compound & space group & functional & stiffness matrix element C33 [GPa] \\
\hline
Sr3Mg2ZnMo2O12 & P2 & ML-r2SCAN+U & 220 \\